Approximate values from a learned model for possibly hypothetical materials:

amorphous HfO2–TaV interface by ML-DFT-r2SCAN (remark: a learned potential made the glass) => work of adhesion Wad for rigid separation 3.52 J m⁻²